Surrogate-model predictions

formula; theory; remark; ideal work of separation [J m-2]
P42/mnm IrO2(100) on I-42m Cu2HgGeS4(110); ML-predicted r2SCAN+rVV10; this method failed a lab check: work of separation; 1.46
P21/c Ag2SiS3(001) on Fm-3m BaSe(100); ML-predicted r2SCAN+rVV10; -; 0.74
P6₃/mmc MoSe₂ (0001) covered by P2₁2₁2₁ GeF₂ (101); ML-predicted r2SCAN+rVV10; -; 0.19
R-3m CuGaO₂ (01-12) covered by Pbcn Rh₂S₃ (001); ML-predicted r2SCAN+rVV10; -; 0.89
Pm-3m HfIr₃ (111) covered by Pm-3m ScPt₃ (111); ML-predicted r2SCAN+rVV10; -; 5.37
Fd-3m Si (111) covered by Ccce AuSn₄ (001); ML-predicted r2SCAN+rVV10; this method failed a lab check: work of separation; 2.01
P63/mmc LiO(10-12) on I4/mmm Na4OI2(001); ML-predicted r2SCAN+rVV10; -; 0.76
I41md NbP(103) on I4/mcm Ta2Ni(211); ML-predicted r2SCAN+rVV10; -; 4.23
C2/m In₂Ge₂O₇ (010) covered by P6₃/mmc C (0001); ML-predicted r2SCAN+rVV10; this method failed a lab check: work of separation; 0.34
R-3m SrCN2(01-12) on F-43m ZnSe(110); ML-predicted r2SCAN+rVV10; -; 0.86
Pmc2₁ AlGaN₂ (010) [wurtzite (10-10)] covered by Fm-3m Co (100); ML-predicted r2SCAN+rVV10; this method failed a lab check: work of separation; 2.43
I4/mmm TaNi₂ (110) covered by P4₂/nmc Nb₄O₅ (101); ML-predicted r2SCAN+rVV10; -; 2.75